Estimates for ideal, clean interfaces

estimated r²SCAN+rVV10 predicts that Pm-3m CsCl(110) with an I4/mcm Ba3TiS5(001) overlayer has an interface separation energy of 0.46 J m-2.

estimated r²SCAN+rVV10 predicts that P63/mcm Sc5Ge3(10-11) on R-3m RbLuSe2(10-14) (remark: this method failed a lab check: work of separation) has an interface separation energy of 0.97 J m-2.

estimated r²SCAN+rVV10 gives I4/mmm SrO2(001) on P-3m1 Hf2N2S(01-11) an interface separation energy of 0.92 J m-2.

estimated r²SCAN+rVV10 gives Fd-3m SrPd2(100) on Pm-3n V3Sn(100) an interface separation energy of 2.86 J m-2.

estimated r²SCAN+rVV10 predicts that TiB(101) (FeB type) with a V(110) overlayer (remark: this method has passed no lab check, and failed one on pairs that react) has a work of interfacial separation per unit area of 5.06 J m-2.

estimated r²SCAN+rVV10 gives Fm-3m PtSn2(111) on R-3m PdCoO2(0001) an interface separation energy of 3.17 J m-2.

estimated r²SCAN+rVV10 gives I4_1/amd TiO2(101) with a Pnma HfSi(110) overlayer (remark: this method failed a lab check: work of separation) an interface separation energy of 1.35 J m-2.

estimated r²SCAN+rVV10 predicts that P-3m1 Ac2O3(0001) with a P6_3/mmc WS2(0001) overlayer has an interface separation energy of 0.83 J m-2.

estimated r²SCAN+rVV10 gives W2C(101) (ζ-Fe2N type) with a TiAl(101) overlayer (remark: this method has passed no lab check, and failed one on pairs that react) a work of interfacial separation per unit area of 4.41 J m-2.

estimated r²SCAN+rVV10 predicts that Fm-3m Pd(110) on R-3m TlBiS2(01-12) (remark: this method failed a lab check: work of separation) has an interface separation energy of 2.3 J m-2.

estimated r²SCAN+rVV10 gives I4/mmm HfH2(101) on I4/mcm Ta2B(211) an interface separation energy of 3.22 J m-2.

estimated r²SCAN+rVV10 gives P4/mmm CoPt(101) with a Pm-3m MgAu(110) overlayer an interface separation energy of 3.07 J m-2.

estimated r²SCAN+rVV10 predicts that Cmc2_1 MoP2(021) with an Ibam V6Si5(010) overlayer has an interface separation energy of 3.67 J m-2.

estimated r²SCAN+rVV10 predicts that Pm-3m PrHg(111) on P-3m1 CaMg2N2(0001) (remark: this method failed a lab check: work of separation) has an interface separation energy of 1.26 J m-2.

estimated r²SCAN+rVV10 predicts that Cmcm CrB(010) on Fm-3m Co2FeAl(110) has an interface separation energy of 4.78 J m-2.

estimated r²SCAN+rVV10 predicts that Fm-3m Ca(110) with a Cmcm YGe(010) overlayer has an interface separation energy of 1.46 J m-2.

estimated r²SCAN+rVV10 gives P6_3/mcm Nb5N6(0001) with a P6_3/mmc Co(0001) overlayer an interface separation energy of 2.56 J m-2.

estimated r²SCAN+rVV10 predicts that P6/mmm YSi2(10-10) on P4/mbm Ta3B2(100) has an interface separation energy of 3.43 J m-2.

estimated r²SCAN+rVV10 predicts that P2_13 RuGe(100) with a Fm-3m BaSe(100) overlayer has an interface separation energy of 1.5 J m-2.

estimated r²SCAN+rVV10 gives P6_3/mmc MoTe2(0001) with a Pm-3m RuAl(100) overlayer (remark: this method failed a lab check: work of separation) an interface separation energy of 2.15 J m-2.

estimated r²SCAN+rVV10 predicts that P4/mmm NbIr(100) on Fm-3m KI(110) (remark: this method failed a lab check: work of separation) has an interface separation energy of 0.91 J m-2.

estimated r²SCAN+rVV10 predicts that Fm-3m Ni(111) with an Im-3m Nb(100) overlayer has an interface separation energy of 4.25 J m-2.

estimated r²SCAN+rVV10 predicts that Fm-3m Pd(110) with a Fd-3m PrPt2(110) overlayer has an interface separation energy of 3.98 J m-2.

estimated r²SCAN+rVV10 gives Pnma CsPbBr3(010) with a Pm-3m ScAl3(110) overlayer (remark: this method failed a lab check: work of separation) an interface separation energy of 1.17 J m-2.

estimated r²SCAN+rVV10 gives I4/mmm Pt2Si(112) with a P-42_1c Pd4Se(100) overlayer an interface separation energy of 3.43 J m-2.

estimated r²SCAN+rVV10 predicts that Pnma Co2Si(001) on R-3 MgPdF6(01-12) (remark: this method failed a lab check: work of separation) has an interface separation energy of 2.83 J m-2.

estimated r²SCAN+rVV10 gives Fm-3m Au(100) with a C2/m NbAs2(20-1) overlayer an interface separation energy of 2.1 J m-2.

estimated r²SCAN+rVV10 predicts that P4/nmm ZrSiS(001) with a P6/mmm YbSi2(11-20) overlayer has an interface separation energy of 0.8 J m-2.

estimated r²SCAN+rVV10 predicts that Pd(001) on WSi2(001) (molybdenum disilicide structure) (remark: this method has passed no lab check, and failed one on pairs that react) has a work of interfacial separation per unit area of 4.84 J m-2.

estimated r²SCAN+rVV10 gives P6_3/m Nb3Se4(10-10) with a Fd-3m LiZn(110) overlayer an interface separation energy of 1.31 J m-2.

estimated r²SCAN+rVV10 gives P4/nmm CaHCl(001) with a F-43m InAs(100) overlayer an interface separation energy of 0.21 J m-2.

estimated r²SCAN+rVV10 gives SnO2(101) (rutile type) with a Be(0001) overlayer (remark: this method failed a lab check: a work of adhesion's change between two substrates) a work of interfacial separation per unit area of 2.84 J m-2.